Estimates for ideal, clean interfaces

[ML-predicted r2SCAN+rVV10] Fm-3m Al(111) on Cmcm Ca3VN3(010) (remark: this method failed a lab check: work of separation): separation work = 1.2 J/m²
[ML-predicted r2SCAN+rVV10] trigonal SnS₂ (0001) with a tetragonal CoSn₂ (100) overlayer (remark: this method failed a lab check: work of separation): separation work = 0.4 J/m²
[ML-predicted r2SCAN+rVV10] Pm-3m TbHg(110) on P6/mmm ZrB2(11-20): separation work = 3.2 J/m²
[ML-predicted r2SCAN+rVV10] Fm-3m Co(111) on Fm-3m TaC(100): separation work = 3.1 J/m²
[ML-predicted r2SCAN+rVV10] Pd (001)/Ta-terminated TaB₂ (0001) (remark: this method has passed no lab check, and failed one on pairs that react): ideal work of separation (W_sep) = 5.8 J/m²
[ML-predicted r2SCAN+rVV10] orthorhombic ScSi (001) with a cubic YP (100) overlayer: separation work = 1.1 J/m²
[ML-predicted r2SCAN+rVV10] tetragonal Ir₃Si (110) with an α-Pt₂Si (100) overlayer: separation work = 4.2 J/m²
[ML-predicted r2SCAN+rVV10] Fm-3m Rh(100) on P-3m1 HfS2(0001) (remark: this method failed a lab check: work of separation): separation work = 1.6 J/m²